| Formula | Space group | Theory | Stiffness matrix element C$_{33}$ [GPa] |
|---|---|---|---|
| PdSb2Se5 | P21/m | ML-r2SCAN | 38 |